Estimates, from a fitted model

Columns: ML-estimated highest optical phonon frequency [wavenumbers]; ML-estimated enthalpy of formation [eV per atom]; ML-estimated mean atomic volume [Å³/atom]
Ca2Nd3Ge2P3O18 | 1072 -3.08 12.46
K7O | 210 -0.44 58.1
NbSe (niobium monoselenide) | 263 -0.78 17.61
K9Li3Dy2Mo6O27 | 943 -2.40 16.47
Pb2CoSO6 | 1140 -1.44 13.99
Ti2CaSe5 | 308 -1.43 22.8
CuAuS5 | 455 -0.06 20.7
PrP5 (praseodymium pentaphosphide) | 491 -0.67 21.2
Ce2SeO2 | 355 -3.43 19.85
NaInH2CO5 | 2906 -1.62 10.69
NiB2Se4 | 715 -0.34 17.40
KAgC2O2 | 1778 -0.82 16.31
NaIn0.99Al0.01O2 | 509 -1.94 12.18
Pr6H6NiN3O2I | 1334 -1.59 15.41
CoCa2 | 226 -0.01 30.7
ZrB2S5 | 878 -0.98 19.36
Mn6Si2Ag2S11 | 522 -0.85 20.5
AgYS2 | 298 -1.57 22.6
BiAlI6 | 319 -0.59 41.8
FeTlSrCF4 | 905 -2.29 16.38
MoCa3O6 | 782 -2.94 12.91
Li1.92Ag0.08TeS3 | 394 -0.75 20.7
Al4Se5 | 433 -1.03 24.4
Zn0.91Co0.09O | 588 -1.75 11.88